Estimated by a model fitted to DFT

## cubic ZrC (100)/SiO2 (100) (P4_12_12) stack
ML-r²SCAN+rVV10 results
remark: this method failed a lab check: work of separation
W_sep: 2.1 J/m2

## R-3c Ga2O3(01-12) on C2/c YNbO4(010)
ML-r²SCAN+rVV10 results
W_sep: 1.8 J/m2

## NiAs-type RhTe (10-10)/orthorhombic CoGe2 (201) stack
ML-r²SCAN+rVV10 results
W_sep: 1.3 J/m2

## body-centered tetragonal In (110)/cubic InAs (110) stack
ML-r²SCAN+rVV10 results
remark: this method failed a lab check: work of separation
W_sep: 0.8 J/m2

## Fd-3m LaNi2(100) on Pm-3m ScPt3(100)
ML-r²SCAN+rVV10 results
W_sep: 3.7 J/m2

## fcc Pt (111)/hexagonal WS2 (0001) stack
ML-r²SCAN+rVV10 results
remark: this method failed a lab check: work of separation
W_sep: 1 J/m2

## hexagonal Mg (0001)/rhombohedral BaGeF6 (11-20) stack
ML-r²SCAN+rVV10 results
remark: this method failed a lab check: work of separation
W_sep: 0.4 J/m2

## tetragonal MnPd (101)/trigonal La2O2S (0001) stack
ML-r²SCAN+rVV10 results
remark: this method failed a lab check: work of separation
W_sep: 1.3 J/m2

## hexagonal LiO (11-20)/rhombohedral CaCN2 (01-12) stack
ML-r²SCAN+rVV10 results
W_sep: 1.3 J/m2

## hexagonal Mg (10-10)/cubic Cs2GeF6 (111) stack
ML-r²SCAN+rVV10 results
remark: this method failed a lab check: work of separation
W_sep: 0.3 J/m2

## Ir (001)/B-terminated aluminium diboride-structured ScB2 (0001)
ML-r²SCAN+rVV10 results
remark: this method has passed no lab check, and failed one on pairs that react
W_sep: 5.9 J/m2

## cubic NiAl (111)/AlB2-type ThNi2 (10-11) stack
ML-r²SCAN+rVV10 results
W_sep: 3.4 J/m2

## orthorhombic PtSi (101)/orthorhombic BiF3 (101) stack
ML-r²SCAN+rVV10 results
remark: this method failed a lab check: work of separation
W_sep: 0.6 J/m2

## NiAs-type RhTe (10-10)/hexagonal InGaO3 (0001) stack
ML-r²SCAN+rVV10 results
remark: this method failed a lab check: work of separation
W_sep: 0.7 J/m2

## Fd-3m ZrW2(110) on I-43d Cu15Si4(110)
ML-r²SCAN+rVV10 results
W_sep: 4.4 J/m2

## CoAl (110)/rock salt-structured BaO (001)
ML-r²SCAN+rVV10 results
remark: this method failed a lab check: a work of adhesion's change between two substrates
W_sep: 0.7 J/m2

## hexagonal ZrB2 (0001)/antifluorite K2Te (110) stack
ML-r²SCAN+rVV10 results
remark: this method failed a lab check: work of separation
W_sep: 1 J/m2

## CuPd (110)/caesium chloride-structured RuSi (110)
ML-r²SCAN+rVV10 results
remark: this method has passed no lab check, and failed one on pairs that react
W_sep: 3.7 J/m2

## Ce (111)/MnP-structured NiGe (011)
ML-r²SCAN+rVV10 results
remark: this method has passed no lab check, and failed one on pairs that react
W_sep: 3.1 J/m2

## monoclinic Pt3Si (110)/trigonal BaMg2Sb2 (0001) stack
ML-r²SCAN+rVV10 results
remark: this method failed a lab check: work of separation
W_sep: 1.9 J/m2

## Fm-3m LaH2(110) on I-42d ZnCN2(110)
ML-r²SCAN+rVV10 results
remark: this method failed a lab check: work of separation
W_sep: 1.2 J/m2

## cubic Laves phase ScNi2 (110)/α2-Ti3Al (0001) stack
ML-r²SCAN+rVV10 results
W_sep: 4.3 J/m2

## hexagonal La (0001)/fcc Pd (100) stack
ML-r²SCAN+rVV10 results
W_sep: 4.3 J/m2

## orthorhombic CaTiO3 (010)/pyrochlore La2Sn2O7 (100) stack
ML-r²SCAN+rVV10 results
W_sep: 1.5 J/m2